Predictions of a model fitted to DFT for materials that may not exist

magnesium hexafluorostannate (MgSnF<sub>6</sub>) in No. 225 was studied in ML-r2SCAN, where its effective mass of holes equals 3.9 m_0.